These calculated values have been blurred a little, so none is exact

Formula & Space group & Case & Functional & (0/-1) CTL above the VBM [eV] \\
\hline
monoclinic HfO$_{2}$ & No. 14 & pair made of a F-on-O substitution and an Y-on-Hf substitution & approximate DFT-HSE06 & 5.26 \\